Machine-learning estimates, not calculations

I4/mmm In(110)/Fm-3m Co(111); ML-estimated r2SCAN+rVV10; ideal work of separation: 2.29 J/m2
I4<sub>1</sub>/amd Sn(110)/Pm-3n Nb<sub>3</sub>Au(110); ML-estimated r2SCAN+rVV10; ideal work of separation: 3.11 J/m2
P4/mmm MnPt(110)/P6<sub>3</sub>/mmc MnBi(10-10); ML-estimated r2SCAN+rVV10; ideal work of separation: 1.96 J/m2
P2<sub>1</sub>3 PtAl(110)/C2/m CuAl(001); ML-estimated r2SCAN+rVV10; ideal work of separation: 3.26 J/m2
P6<sub>2</sub>22 NbGe<sub>2</sub>(0001)/Pm-3m FeNi<sub>3</sub>(100); ML-estimated r2SCAN+rVV10; ideal work of separation: 4.49 J/m2
I4/mmm MoSi<sub>2</sub>(001)/Fm-3m Pb(110); ML-estimated r2SCAN+rVV10; ideal work of separation: 1.46 J/m2
I4/mmm NbGa<sub>3</sub>(101)/Pm-3m Cu<sub>3</sub>Au(111); ML-estimated r2SCAN+rVV10; ideal work of separation: 2.92 J/m2
Fm-3m Pt(111)/R-3m CuRhO<sub>2</sub>(10-14); ML-estimated r2SCAN+rVV10 (remark: this method failed a lab check: work of separation); ideal work of separation: 2.15 J/m2